Estimated by a model fitted to DFT

compound; symmetry; system; theory; remark; result
SiC; F-43m; Sn migration by the vacancy mechanism, 3C, on C's site, paired with a vacancy of C, charge 0; ML-estimated r2SCAN; -; migration barrier 5.38 eV
GaN; -; interstitial S diffusion, +2 charge state; estimated r2SCAN; -; migration barrier 1.36 eV
monoclinic ZrO2; -; Y–Mg defect pair (Y(Zr)–Mg(Zr)); estimated HSE06; -; complex binding energy for Mg(Zr)⁺¹ + Y(Zr)⁻¹ ⇌ (Mg(Zr)–Y(Zr))⁰ (positive if bound) 0.76 eV
sapphire (Al2O3); -; Li–C defect pair (Li(Al)–C(O)); ML-estimated HSE06; -; complex binding energy for n-type limit, EF = Ec (positive if bound) -1.49 eV
monoclinic HfO2; P21/c, monoclinic; Co–S defect pair (Co(i)–S(O)); estimated HSE06; shallow levels aren't counted; (+7/+8) level relative to the valence band maximum 0.49 eV
Si; -; Si-vacancy-assisted migration of Si-site Mn, +2 charge state; estimated r2SCAN; -; migration barrier 1.7 eV